The following values are all machine-learning estimates of the named functional's results, rather than calculations or measurements. Some random noise has been added.

Estimated HSE06 | the Zn interstitial and one Sc atom in an interstitial position on neighbouring sites in WSe2 (P63/mmc) (remark: all defects neutral) | binding energy | about 0.8 eV
The value we adopt for the estimated r2SCAN impurity-modified work of separation of the Ir(111)/β-YF3-type YF3(111) boundary decorated with 5.0e14 F atoms per square centimetre (remark: not checked against measurements) is 0.9 J/m².
Property: neutral-pair binding energy (positive when the pair is more stable than its separate neutral parts); system: the In-on-Al substitution next to an interstitial Ru atom in zinc-blende AlAs; estimated HSE06 value: about 0.39 eV.
The table lists the estimated r2SCAN bulk-to-interface transfer energy (dopant energy at the best interface site minus that in the semiconductor) for substitutional Ge on the Si site at the interface of BeAu on Si(111) (remark: an idealized interface) as 0.1 eV.
The estimated HSE06 functional places the pair binding energy for the first-neighbour pair formed by an extra Na atom between lattice sites and a single Zr atom replacing Ge in germanium (remark: all defects neutral) at about 0.78 eV.
At the estimated r2SCAN level, the best-site segregation energy for Be on the Si sublattice placed at the NbNi3 (relaxed from COD 1522733)-on-SiGe(001) interface (remark: an idealized interface) is about -0.6 eV.
The estimated HSE06 binding energy (cost of moving the two defects far apart, all species neutral) for one Br atom in place of a host Te atom with the Re-on-Zn substitution as its nearest neighbour in zinc-blende ZnTe is about 0.3 eV.
We consider the Ru(0001)/MgO(001) (rock salt structure) boundary decorated with B at a dose of 1.4e15 cm^-2 (remark: this method failed a lab check: a work of adhesion's change between two substrates), for which the estimated r2SCAN+rVV10 relaxed interfacial work of separation is about 1.0 J/m2.
Using estimated HSE06, we find that the defect binding energy (pair and separate parts all uncharged, positive means bound) for a complex of Mn substituting for In and a single Sb atom replacing In at nearest-neighbour separation in In2O3 is about -0.11 eV.
For a system consisting of S occupying one O site and an interstitial Nb atom side by side in Cu2O (remark: all defects neutral), the estimated HSE06 defect-pair binding energy is about -0.3 eV.
The table lists the estimated r2SCAN segregation energy per atom (most stable interface position minus a position inside the semiconductor) for interstitial Sc at the junction of amorphous Zr0.7La0.3O1.85 and Si(001) (remark: an idealized interface; a learned potential made the glass) as -3.7 eV.
The estimated HSE06 value of the neutral-pair binding energy for the 1NN complex of one Ag atom in an interstitial position with a single As atom replacing Si in silicon is 0.53 eV.
The stepwise interstitial binding energy that estimated HSE06 assigns to Na at an interstitial site attached to the PV complex in Ge (remark: all defects neutral) is 1.6 eV.
The defect-pair binding energy (all species neutral, positive for attraction) for an extra B atom between lattice sites next to interstitial vanadium in β-Ga2O3, according to estimated HSE06, is -0.2 eV.
In the estimated r2SCAN description of the Al_i defect where Li meets Si(001) (remark: an idealized interface), the bulk-to-interface segregation energy is -2.57 eV.
